Predictions of a model fitted to DFT for materials that may not exist:

1. BaGeSiS4 [P21/m], C on S's site, in the growth that favours it most: ML-r2SCAN+rVV10 with HSE06 band edges (remark: further charges may be stable) formation energy (E$_F$ = E$_g$/2) 3.62 eV
2. C$_3$Mn$_2$Si$_9$ [P$\bar{1}$]: ML-r2SCAN+U hole effective mass m$_p$* 0.78 m₀
3. Bi$_2$Cd$_3$Mg$_3$Pt$_4$Rh$_4$ [R$\bar{3}$m]: ML-r2SCAN, from the Fermi surface mean plasma energy ħω_p 3.75 eV
4. Mg$_{45}$ScY$_{12}$ [R3m]: ML-r2SCAN G-modulus 23.9 GPa
5. crystalline W3TaN4 on amorphous HfO2: ML-r2SCAN (remark: a learned potential made the glass; this method failed a lab check) WF_eff 4.75 eV
6. BaTiO$_3$/Ba$_{0.5}$Pb$_{0.5}$TiO$_3$ heterostructure, pseudomorphic on Na$_{0.5}$Ag$_{0.5}$NbO$_3$(001): an ML model of a dielectric-dependent hybrid + spin-orbit coupling (remark: this method failed a lab check) CBM of the second layer relative to the first layer 0.01 eV
7. BaCsSe$_4$V [P2$_1$/m]: ML-r2SCAN r2SCAN-calculated ε$_{inf}$ 5.21
8. SrRhPS [P4/nmm]: ML-r2SCAN bare plasma frequency ω$_{pl}$ 3.10 eV
9. O$_4$SnV [Cmmm]: ML-r2SCAN formation enthalpy -2.22 eV per atom
10. Al$_5$Hf$_8$Pt$_3$Sc$_4$Si$_{10}$ (111) [Cmc2$_1$]: ML-r2SCAN+rVV10 surface formation energy 1.98 J m⁻²
11. Y5In5Se2S8 [R3m]: ML-r2SCAN, quasi-harmonic to first order r²SCAN orientation-averaged coefficient of linear thermal expansion at 300 K 15.6 ppm/K
12. LaScO$_3$/K$_{0.5}$Na$_{0.5}$NbO$_3$ heterostructure, pseudomorphic on AgNbO$_3$(001): an ML model of a dielectric-dependent hybrid + spin-orbit coupling (remark: this method failed a lab check) CBM of the second layer relative to the first layer -3.22 eV
13. a-Al$_{19.7}$Si$_{14.2}$Y$_5$Sc$_{2.9}$O$_{34.9}$N$_{23.3}$: ML-r2SCAN (remark: a learned potential made the glass) predicted E$_g$ (with band tails) 3.20 eV
14. SeSiU (130) [Cmcm]: an ML model of the study of adsorption in HSE06 (starting from r2SCAN's structures) E$_{ads}$(N) from HSE06 -0.97 eV
15. ErAu on BeTe (110): ML-r2SCAN interfacial energy -0.43 J m⁻²
16. amorphous Ge19Se57Te24: ML-r2SCAN with HSE06's shift (remark: a learned potential made the glass; this method failed a lab check) predicted Tauc gap 1.23 eV
17. HfSr$_3$ (0001) [P6$_3$/mmc]: an ML model of the study of adsorption in HSE06+D4 (starting from r2SCAN's structures) H adsorption energy (HSE06+D4) -0.97 eV
18. amorphous Zr44Ti42Te14 oxide: ML-r2SCAN+rVV10 (remark: a learned potential made the glass) density 4.87 g/cm³
19. Ga$_3$O$_6$Sc (10$\bar{1}$4) [R$\bar{3}$m]: ML-r2SCAN ionisation energy 6.81 eV
20. Au$_2$BLa$_4$O$_{12}$Rb$_3$ [P$\bar{1}$], at a temperature of 300 K: ML-r2SCAN+U lattice thermal conductivity κ$_{pure}$ of isotopically pure material 2.32 W/(m K)
21. amorphous W35Hf32Sr33 oxide: ML-r2SCAN (remark: a learned potential made the glass) static k value 12.5
22. amorphous SiO2/HfO2 with an oxide layer of 75% V and 25% Pa: ML-r2SCAN (remark: a learned potential made the glass; this method failed a lab check; the HfO2 is largely crystalline) V$_t$ shift -0.247 V
23. S$_2$Ta [P6$_3$/mmc], Va$_{\mathrm{S}}$ migration, ion charge: -2, path: the easiest: ML-r2SCAN+rVV10 on a learned potential's paths diffusion energy barrier 1.31 eV
24. amorphous silicon-antimony-selenium (3 at.% Si, 47 at.% Sb and 50 at.% Se): ML-r2SCAN (remark: a learned potential made the glass) static k value 27.5